Calculated results with some random noise added

| Compound | Symmetry | System | Method | Remark | Result |
|---|---|---|---|---|---|
| zinc-blende GaP | - | complex of zinc substituting for gallium and a vacant phosphorus site | approximate HSE06 | v_P can rearrange into a lower defect | binding energy for Zn_Ga(-1) + v_P(+1) → Zn_Ga–v_P(0) 0.87 eV |
| 4H-SiC | P63mc | P_Si-Sc_Si complex | approximate HSE06 | - | pair binding energy at total charge +1 0.43 eV |